Compound, Functional, Remark, Gate threshold voltage shift [V]
"amorphous SiO2/HfO2 with a mixed-oxide dipole layer (50% Li, 50% Nd)", ML-DFT (r2SCAN), a learned potential made the glass; this method failed a lab check; the HfO2 is largely crystalline, -0.734